{"compound": "silver gallate", "space_group": "C2/m", "method": "ML-r2SCAN shifted to the HSE06 gap", "efficiency of an ideal solar cell 0.5 μm thick by direct absorption [%]": 1.7}
{"compound": "Ac2Hg3O6 (actinium mercury oxide)", "space_group": "C2/m", "method": "ML-r2SCAN shifted to the HSE06 gap", "efficiency of an ideal solar cell 0.5 μm thick by direct absorption [%]": 0.2}
{"compound": "BaMgCdSe3 (barium magnesium cadmium selenide)", "space_group": "Cmcm", "method": "ML-r2SCAN shifted to the HSE06 gap + SOC", "efficiency of an ideal solar cell 0.5 μm thick by direct absorption [%]": 11.2}
{"compound": "LiBaZr2F11", "space_group": "I41/a", "method": "ML-r2SCAN shifted to the HSE06 gap", "efficiency of an ideal solar cell 0.5 μm thick by direct absorption [%]": 0.0}
{"compound": "HfI2F2", "space_group": "Cmmm", "method": "ML-r2SCAN+rVV10 shifted to the HSE06 gap", "efficiency of an ideal solar cell 0.5 μm thick by direct absorption [%]": 1.9}
{"compound": "Sr14Sn3As12 (strontium tin arsenide)", "space_group": "R3", "method": "ML-r2SCAN+rVV10 shifted to the HSE06 gap", "efficiency of an ideal solar cell 0.5 μm thick by direct absorption [%]": 28.4}
{"compound": "KSrCrF6", "space_group": "P-31c", "method": "ML-r2SCAN+U+rVV10 shifted to the HSE06 gap", "efficiency of an ideal solar cell 0.5 μm thick by direct absorption [%]": 0.0}
{"compound": "Cd2MnNbO6 (cadmium manganese niobium oxide)", "space_group": "P21/m", "method": "ML-r2SCAN+U shifted to the HSE06 gap", "efficiency of an ideal solar cell 0.5 μm thick by direct absorption [%]": 6.6}